Estimated by a model fitted to DFT

{"formula": "fluorite CaF2", "case": "S substituting for F with a single Mg atom replacing Ca as its nearest neighbour", "xc": "ML-estimated HSE06", "binding energy (positive if they attract) (Mg_Ca(+1) + S_F(+3) → Mg_Ca–S_F(+4)) [eV]": 0.93}
{"formula": "alpha-quartz SiO2", "sg": "P3221", "case": "S occupying one O site paired with Ba at a site normally held by Si at nearest-neighbour distance", "xc": "estimated HSE06", "stabilization energy of the pair in Ba_Si(0) + S_O(0) → Ba_Si–S_O(0) [eV]": 3.59}
{"formula": "germanium", "case": "S on Ge's site next to interstitial Cu", "xc": "ML-HSE06", "binding energy of the pair in charge state +1 [eV]": 0.79}
{"formula": "monoclinic ZrO2", "case": "complex of a P atom occupying an O site and a Be atom at an interstitial site", "xc": "ML-predicted HSE06", "complex binding energy with E_F at mid-gap [eV]": 1.13}
{"formula": "wurtzite AlN", "sg": "P63mc", "case": "Zn substituting for Al next to substitutional C on the N site", "xc": "estimated HSE06", "binding energy of the pair in charge state -1 [eV]": 0.51}
{"formula": "bulk 2H-MoS2", "case": "F_S-Ga_Mo pair", "xc": "estimated HSE06", "binding energy with the Fermi level at the conduction band's bottom [eV]": 1.15}
{"formula": "crystalline InGaZnO4, with Ga and Zn ordered in rows", "case": "lithium at a gallium site paired with tellurium on the oxygen site", "xc": "ML-HSE06", "binding energy (positive if they attract) (between neutral defects) [eV]": 3.23}
{"formula": "monoclinic HfO2", "sg": "P21/c", "case": "one P atom in place of a host Hf atom with one S atom in place of a host O atom as its nearest neighbour", "xc": "ML-predicted HSE06", "energy gain upon P_Hf(+1) + S_O(+4) → P_Hf–S_O(+5) [eV]": 1.63}
{"formula": "rutile SnO2", "case": "1NN complex of Fe at a site normally held by Sn with an interstitial Cl atom", "xc": "ML-HSE06", "binding energy of the +3 complex [eV]": -0.11}
{"formula": "wurtzite GaN", "case": "complex of Be at an interstitial site and substitutional S on the N site at nearest-neighbour separation", "xc": "ML-estimated HSE06", "charge-conserving binding energy for S_N(+1) + Be_i(+2) → S_N–Be_i(+3) [eV]": -1.13}
{"formula": "zinc-blende InP", "sg": "F-43m", "case": "one Ta atom in place of a host In atom and Na on the In sublattice side by side", "xc": "estimated HSE06", "binding energy associated with Na_In(-2) + Ta_In(+2) → Na_In–Ta_In(0) [eV]": 1.24}
{"formula": "4H-SiC", "case": "Cu_i interstitial beside substitutional Zn on the C sublattice", "xc": "ML-estimated HSE06", "charge-conserving binding energy for Zn_C(+1) + Cu_i(+1) → Zn_C–Cu_i(+2) [eV]": 0.44}
{"formula": "bixbyite In2O3", "sg": "Ia-3", "case": "first-neighbour pair formed by one O atom in an interstitial position and the F-on-O substitution", "xc": "ML-estimated HSE06", "binding energy of the complex formed via F_O(+1) + O_i(-2) → F_O–O_i(-1) [eV]": 1.88}
{"formula": "quartz-type GeO2", "case": "interstitial C paired with Li at an interstitial site at nearest-neighbour distance", "xc": "ML-HSE06", "fixed-charge binding energy for C_i(+2) + Li_i(+1) → C_i–Li_i(+3) [eV]": -1.01}
{"formula": "In0.5Ga0.5As, with In and Ga in alternate (001) planes (the real alloy is mostly random)", "case": "Cu on In's site next to Sc on In's site", "xc": "estimated HSE06", "stabilization energy of the pair in Cu_In(-1) + Sc_In(0) → Cu_In–Sc_In(-1) [eV]": 0.01}
{"formula": "β-Ga2O3", "case": "F interstitial with a single O interstitial as its nearest neighbour", "xc": "estimated HSE06", "binding energy of the complex formed via F_i(-1) + O_i(0) → F_i–O_i(-1) [eV]": 0.53}
{"formula": "zinc-blende GaP", "case": "Hf substituting for Ga paired with a Si_Ga substitution", "xc": "ML-estimated HSE06", "neutral-state association energy [eV]": -0.21}
{"formula": "zinc-blende GaAs", "sg": "F-43m", "case": "Sr substituting for Ga adjacent to the S_As substitutional defect", "xc": "surrogate HSE06", "binding energy for S_As(+1) + Sr_Ga(-1) → S_As–Sr_Ga(0) [eV]": 0.88}
{"formula": "silicon", "case": "barium at a silicon site next to an extra, interstitial cobalt atom", "xc": "surrogate HSE06", "stabilization energy of the pair in Ba_Si(-2) + Co_i(+1) → Ba_Si–Co_i(-1) [eV]": 1.25}
{"formula": "Hf0.5Zr0.5O2 in hafnia's polar orthorhombic form, with Hf and Zr in alternate (001) planes", "case": "Al on Hf's site next to Cd on Zr's site", "xc": "ML-estimated HSE06", "binding energy associated with Al_Hf(0) + Cd_Zr(0) → Al_Hf–Cd_Zr(0) [eV]": 1.08}
{"formula": "α-Al2O3", "sg": "R-3c", "case": "nearest-neighbor pair of an extra, interstitial Li atom and Sn replacing an Al atom", "xc": "ML-predicted HSE06", "complex binding energy with E_F at the conduction band's bottom [eV]": 1.21}
{"formula": "wurtzite ZnO", "sg": "P63mc", "case": "single N atom replacing O directly beside one Ca atom in place of a host Zn atom", "xc": "ML-estimated HSE06", "fixed-charge binding energy for Ca_Zn(0) + N_O(-1) → Ca_Zn–N_O(-1) [eV]": -0.28}
{"formula": "cubic BAs", "sg": "F-43m", "case": "complex of Al at a B site and Mg on the B site", "xc": "estimated HSE06", "pair binding energy at total charge -1 [eV]": -0.13}
{"formula": "hafnon, HfSiO4", "case": "P replacing a Si atom beside Be in place of one Hf atom", "xc": "estimated HSE06", "binding energy when E_F lies at the conduction band's bottom [eV]": -1.65}